# Estimates from a network trained on simulations for real and hypothetical materials

ML-r²SCAN gives Pd3PtBi (space group Pm-3m) an average imaginary part of the interband relative permittivity (800–2500 nm) of 45.9.